# Predictions of a model fitted to DFT for materials that may not exist (not first-principles results)

With ML-r2SCAN, we obtain for rhombohedral Sn24Ge7VTe32(11-20) surface in R3m, #160 a surface energy of 0.28 J/m^2.

With ML-r2SCAN+U, we obtain for monoclinic disodium peroxide(111) surface in C2/m, #12 a surface energy of 0.44 J/m^2.